Approximate values from a learned model

Crystal, Space group, Theory, Lowest plasmon frequency [eV]
Pd₇Bi₇Sm₆, Immm, ML-r²SCAN+rVV10, 12.9